Estimated by a model fitted to DFT

tetragonal V₅Si₃(100) on top of orthorhombic Mg₂SiO₄(100) by ML-r²SCAN+rVV10 (remark: this method failed a lab check: work of separation) → work of separation 1.45 J/m2